Output of a DFT surrogate for known or invented materials (not first-principles results):

ML-r²SCAN+rVV10 with HSE06 band edges run on cubic ZnS(100) covered by cubic TiN(100) (remark: this method failed a lab check) finished: n-type barrier height = 0.88 eV
ML-r²SCAN+rVV10 with HSE06 band edges run on Fm-3m Ac(100) on I-42d AgAlSe2(101) (remark: this method failed a lab check) finished: n-type barrier height = 0.34 eV
ML-r²SCAN+rVV10 with HSE06 band edges run on fluorite-type HgF2(100) covered by cubic LaNi2(111) (remark: this method failed a lab check) finished: n-type barrier height = -0.15 eV
ML-r²SCAN+rVV10 with HSE06 band edges run on rhombohedral GeTe(11-20) covered by orthorhombic Mo2C(010) (remark: this method failed a lab check) finished: n-type barrier height = 0.60 eV
ML-r²SCAN+rVV10 with HSE06 band edges run on P-3m1 NiTe2(0001) on F-43m MgS(110), fit 3 (remark: this method failed a lab check) finished: n-type barrier height = 2.44 eV
ML-r²SCAN+rVV10 with HSE06 band edges run on trigonal Cs2PtC2(10-10) covered by rutile IrO2(100) (remark: this method failed a lab check) finished: n-type barrier height = 1.63 eV
ML-r²SCAN+rVV10 with HSE06 band edges run on tetragonal HgCdTe2(001) [zincblende (100)] covered by orthorhombic YGe(001) (remark: this method failed a lab check) finished: n-type barrier height = -0.33 eV
ML-r²SCAN+rVV10 with HSE06 band edges run on orthorhombic BaBr2(100) covered by hexagonal PtSn(10-10) (remark: this method failed a lab check) finished: n-type barrier height = 2.19 eV
ML-r²SCAN+rVV10 with HSE06 band edges run on wurtzite-derived Zn2PN3(100) covered by bcc W(110) (remark: this method failed a lab check) finished: n-type barrier height = 1.84 eV
ML-r²SCAN+rVV10 with HSE06 band edges run on P63/mmc Ti2AlC(0001) on P42/mnm TiO2(100) (remark: this method failed a lab check) finished: n-type barrier height = 0.46 eV
ML-r²SCAN+rVV10 with HSE06 band edges run on orthorhombic AlGaN2(010) [wurtzite (10-10)] covered by cubic ZrC(100) (remark: this method failed a lab check) finished: n-type barrier height = 2.17 eV
ML-r²SCAN+rVV10 with HSE06 band edges run on cubic BaF2(111) covered by CrB-type NiB(110) (remark: this method failed a lab check) finished: n-type barrier height = 3.14 eV
ML-r²SCAN+rVV10 with HSE06 band edges run on cubic RbCaF3(100) covered by hcp Lu(10-10) (remark: this method failed a lab check) finished: n-type barrier height = 1.19 eV
ML-r²SCAN+rVV10 with HSE06 band edges run on Fm-3m Al(110) on P2/c LuTaO4(001), fit 3 (remark: this method failed a lab check) finished: n-type barrier height = 0.78 eV
ML-r²SCAN+rVV10 with HSE06 band edges run on cubic MgSe(100) covered by hexagonal ZrB2(11-20) (remark: this method failed a lab check) finished: n-type barrier height = 0.77 eV
ML-r²SCAN+rVV10 with HSE06 band edges run on cubic LaAlO3(110) covered by cubic V3Sn(100) (remark: this method failed a lab check) finished: n-type barrier height = 0.61 eV
ML-r²SCAN+rVV10 with HSE06 band edges run on cuprite Cu2O(110) covered by tetragonal YSi2(001) (remark: this method failed a lab check) finished: n-type barrier height = 0.89 eV
ML-r²SCAN+rVV10 with HSE06 band edges run on β-TeO3(11-20) covered by tetragonal PdHg(110) (remark: this method failed a lab check) finished: n-type barrier height = -0.08 eV
ML-r²SCAN+rVV10 with HSE06 band edges run on chalcopyrite AgGaTe2(101) covered by bcc Cs(110) (remark: this method failed a lab check) finished: n-type barrier height = 0.13 eV
ML-r²SCAN+rVV10 with HSE06 band edges run on Pm-3n Mo3Ga(111) on I-4 ZnGa2Te4(100) (remark: this method failed a lab check) finished: n-type barrier height = 1.10 eV
ML-r²SCAN+rVV10 with HSE06 band edges run on P63/mmc NbSe2(0001) on F-43m AlAs(111)A (remark: this method failed a lab check) finished: n-type barrier height = 1.26 eV
ML-r²SCAN+rVV10 with HSE06 band edges run on monoclinic GaTe(20-1) covered by hexagonal BaAg5(0001) (remark: this method failed a lab check) finished: n-type barrier height = 0.56 eV
ML-r²SCAN+rVV10 with HSE06 band edges run on cubic NaCl(100) covered by rock-salt NdTe(100) (remark: this method failed a lab check; 4f levels left out) finished: n-type barrier height = 1.33 eV
ML-r²SCAN+rVV10 with HSE06 band edges run on tetragonal Ba3In2O6(001) covered by trigonal SiTe2(01-11) (remark: this method failed a lab check) finished: n-type barrier height = 0.94 eV